Estimates for ideal, clean interfaces

According to estimated r²SCAN+rVV10, W(110) [Pm3̄n] with a tetragonal Nb₅Ge₃(110) overlayer has an ideal work of separation (W_sep) of 5.31 J/m².
At the estimated r²SCAN+rVV10 level, orthorhombic AlGaN₂(010) [wurtzite (10-10)] with a tetragonal Zr₂Ni(101) overlayer (remark: this method failed a lab check: work of separation) shows an ideal work of separation (W_sep) of 3.27 J/m².
At the estimated r²SCAN+rVV10 level, hexagonal WSe₂(0001) with an orthorhombic Cu₂SnTe₃(121) overlayer (remark: this method failed a lab check: work of separation) shows an ideal work of separation (W_sep) of 0.26 J/m².
At the estimated r²SCAN+rVV10 level, Pd(111) on LaAlO3(10−14) (rhombohedral perovskite structure) (remark: this method failed a lab check: a work of adhesion's change between two substrates) shows a separation work of 1.35 J/m².
At the estimated r²SCAN+rVV10 level, P63/mcm Hf5Si3(0001) on Fd-3m Si(111) (remark: this method failed a lab check: work of separation) shows an ideal work of separation (W_sep) of 3.42 J/m².
At the estimated r²SCAN+rVV10 level, P63/mcm Hf5Ge3(10-10) on P4/nmm TaMoN(001) shows an ideal work of separation (W_sep) of 3.13 J/m².
According to estimated r²SCAN+rVV10, cubic Nb₃Ge(100) with a tetragonal Hf₂Ge(101) overlayer has an ideal work of separation (W_sep) of 4.11 J/m².
According to estimated r²SCAN+rVV10, Cmcm NbB(010) on Fm-3m Ir(111) has an ideal work of separation (W_sep) of 5.75 J/m².
According to estimated r²SCAN+rVV10, rhombohedral BaB₂O₄(112̄0) with a hexagonal YGa₂(112̄0) overlayer (remark: this method failed a lab check: work of separation) has an ideal work of separation (W_sep) of 1.32 J/m².
At the estimated r²SCAN+rVV10 level, Pd(111) on top of α-MoB-type MoB(110) (remark: this method has passed no lab check, and failed one on pairs that react) shows a separation work of 4 J/m².
According to estimated r²SCAN+rVV10, Hf(0001) on top of fluorite-type PbF₂(111) (remark: this method failed a lab check: a work of adhesion's change between two substrates) has a separation work of 2.48 J/m².
According to estimated r²SCAN+rVV10, Cd(0001) on top of Nb-ended 211 MAX-type Nb₂AlC(0001) (remark: this method has passed no lab check, and failed one on pairs that react) has a separation work of 3.26 J/m².
At the estimated r²SCAN+rVV10 level, Cmcm Hf3AlN(001) on Pnnm Pd2B(110) shows an ideal work of separation (W_sep) of 3.37 J/m².
According to estimated r²SCAN+rVV10, orthorhombic Nb₂C(100) with a cubic Nb₃Ge(100) overlayer has an ideal work of separation (W_sep) of 5.19 J/m².
At the estimated r²SCAN+rVV10 level, cubic Ag₃PO₄(110) with an orthorhombic PtGe₂(010) overlayer (remark: this method failed a lab check: work of separation) shows an ideal work of separation (W_sep) of 1.41 J/m².
At the estimated r²SCAN+rVV10 level, Pnma Ca3AsN(100) on Pm-3m KZnF3(110) shows an ideal work of separation (W_sep) of 0.68 J/m².
According to estimated r²SCAN+rVV10, tetragonal TaAs(001) with an orthorhombic Ni₂Si(101) overlayer has an ideal work of separation (W_sep) of 4.67 J/m².
According to estimated r²SCAN+rVV10, Pd(111) on top of rock salt-type ZrC(001) (remark: this method has passed no lab check, and failed one on pairs that react) has a separation work of 3.17 J/m².
At the estimated r²SCAN+rVV10 level, Cu₃Au(111) on top of Zr-ended 211 MAX-type Zr₂SnC(0001) (remark: this method has passed no lab check, and failed one on pairs that react) shows a separation work of 3.75 J/m².
At the estimated r²SCAN+rVV10 level, Cd(0001) on Mo-ended Mo3Si(001) (A15 structure) (remark: this method has passed no lab check, and failed one on pairs that react) shows a separation work of 2.21 J/m².
At the estimated r²SCAN+rVV10 level, cubic Co₂MnSn(111) with an orthorhombic ZrSi₂(021) overlayer shows an ideal work of separation (W_sep) of 4.13 J/m².
At the estimated r²SCAN+rVV10 level, monoclinic TiS₃(001) with a cubic Nb(100) overlayer (remark: this method failed a lab check: work of separation) shows an ideal work of separation (W_sep) of 3.75 J/m².
According to estimated r²SCAN+rVV10, tetragonal Ta₂Ni(110) with a cubic LuPd(100) overlayer has an ideal work of separation (W_sep) of 3.88 J/m².
At the estimated r²SCAN+rVV10 level, hexagonal Be(0001) with a cubic Pd(110) overlayer shows an ideal work of separation (W_sep) of 4.2 J/m².
At the estimated r²SCAN+rVV10 level, cubic LuIr₂(111) with a cubic NdB₆(111) overlayer shows an ideal work of separation (W_sep) of 3.19 J/m².
At the estimated r²SCAN+rVV10 level, rhombohedral CdCN₂(011̄2) with a cubic YN(100) overlayer shows an ideal work of separation (W_sep) of 1.05 J/m².
According to estimated r²SCAN+rVV10, Pd(111) on top of orthorhombic perovskite-type CaTiO₃(001) (remark: this method failed a lab check: a work of adhesion's change between two substrates) has a separation work of 1.18 J/m².
At the estimated r²SCAN+rVV10 level, cubic SrZrO₃(100) with a cubic ThRh₃(110) overlayer (remark: this method failed a lab check: work of separation) shows an ideal work of separation (W_sep) of 2.07 J/m².
According to estimated r²SCAN+rVV10, Ca(111) on ZrSi(210) (FeB structure) (remark: this method has passed no lab check, and failed one on pairs that react) has a separation work of 1.8 J/m².
According to estimated r²SCAN+rVV10, tetragonal MgH₂(100) with a hexagonal Dy(0001) overlayer (remark: this method failed a lab check: work of separation) has an ideal work of separation (W_sep) of 1.55 J/m².
At the estimated r²SCAN+rVV10 level, P4/mbm Mo3B2(201) on P4/mmm FePd(001) shows an ideal work of separation (W_sep) of 5.28 J/m².
According to estimated r²SCAN+rVV10, tetragonal MoSi₂(001) with an orthorhombic PtGe₂(101) overlayer has an ideal work of separation (W_sep) of 2.52 J/m².